Machine-learning estimates, not calculations

Compound; Symmetry; Case; Functional; Remark; Result
4H-carborundum; -; substitutional In on the C site next to N at an interstitial site (In_C–N_i); ML-predicted hybrid DFT (HSE06); shallow levels aren't counted; (2+/1+) double donor level above the valence band 0.77 eV
cubic yttrium sesquioxide; -; substitutional Ta on the Y site next to N at an interstitial site (Ta_Y–N_i); ML-estimated hybrid DFT (HSE06); shallow levels aren't counted; (1+/0) donor level above the valence band 3.42 eV
fluorite-type calcium difluoride; Fm-3m, #225; Ta_i diffusion, doubly positive; surrogate DFT (r2SCAN); -; migration barrier 1.97 eV
zinc-blende SiGe; F-43m; Ba on Ge's site next to a vacancy of Ge, an ordered alloy; ML-predicted hybrid DFT (HSE06); -; pair binding energy (isolated defects minus complex) for Ba_Ge (q = 0) + V_Ge (q = -1) ⇌ (Ba_Ge-V_Ge) (q = -1) 2.44 eV